Machine-learning estimates for materials that may not exist:

glassy gallium-germanium-selenium-sulfur (29 at.% Ga, 21 at.% Ge, 35 at.% Se and 15 at.% S) was studied in ML-r2SCAN+D3 (remark: a learned potential made the glass), where its formation energy equals -0.41 eV/atom.